Approximate values from a learned model for known or invented materials.

formula, method, interfacial energy σ [J/m^2]
Hf5Ge3/O-terminated diamond(111) interface, ML-r2SCAN, -5.8
IrSi/BP(110) interface, ML-r2SCAN, 1.8
La3In/Ge(111) interface, ML-r2SCAN, -1.8
Zr2Pd/4H-SiC(000-1) interface, ML-r2SCAN, 1.0
ZrW2/AlP(001) interface, ML-r2SCAN, 0.5
Ca5Au2/O-terminated diamond(001) interface, ML-r2SCAN, -4.6
V2Ga5/InAlAs2(001) interface, ML-r2SCAN, 1.0
Zr2Ga/CdS(10-10) interface, ML-r2SCAN, -0.8
Y5Sn3/β-Ga2O3(100) interface, ML-r2SCAN, -4.3
V3Pd/AlP(110) interface, ML-r2SCAN, 0.7
PdAs2/ZnO(0001) interface, ML-r2SCAN, 1.5
Mn5Si3/ZnTe(001) interface, ML-r2SCAN, 2.5
Ta on CdSe(0001), ML-r2SCAN, 0.1
TiPdGe/GaSb(110) interface, ML-r2SCAN, 0.8
V2H on GaN(000-1), ML-r2SCAN, -0.1
"AuSn on Si(111), with segregated Sn", ML-r2SCAN, 0.6
PtBi2 on diamond(110), ML-r2SCAN, 4.6
ZrPd3/6H-SiC(0001) interface, ML-r2SCAN, 1.5
TaB2/Cd2SeTe(001) interface, ML-r2SCAN, 1.1
ScPd/AlGaN2(0001) interface, ML-r2SCAN, 0.2
YCu5 on diamond(001), ML-r2SCAN, 3.4
Lu3Si5/InAlP2(001) interface, ML-r2SCAN, -0.1
YSe/AlGaAs2(001) interface, ML-r2SCAN, -0.1
MoIr3/β-Ga2O3(001) interface, ML-r2SCAN, 2.5